compound  space group  case  functional  work function φ [eV]
Mn2Pt(001) slab  P42/mnm, No. 136  -  ML-r2SCAN meta-GGA  4.1
NiPdU(110) slab  Imma, No. 74  -  ML-r2SCAN meta-GGA  3.5
MnPd3Y2(010) slab  Fmmm, No. 69  -  ML-r2SCAN meta-GGA  3.6
Co3Sn2(20-21) slab  P-3m1, No. 164  -  ML-r2SCAN meta-GGA  4.4
C6GdNb5(131) slab  C2/m, No. 12  -  ML-r2SCAN meta-GGA  3.3
Sc2MnFeGe2C  Cm  (001) surface  ML-r2SCAN meta-GGA  3.9
Pt4Tm5(210) slab  Pnma, No. 62  -  ML-r2SCAN meta-GGA  3.4
SbTeLa4  C2/m  (101) surface  ML-r2SCAN+rVV10  2.9
Ba5N5V(010) slab  C2/m, No. 12  -  ML-r2SCAN+rVV10  2.2
NiAg4Ti  P4/nmm  (102) surface  ML-r2SCAN meta-GGA  4.4
MgZr9O4  P-3m1  (11-20) surface  ML-r2SCAN meta-GGA  3.4
Cu5MoO4(100) slab  C2/c, No. 15  -  ML-r2SCAN meta-GGA  5.0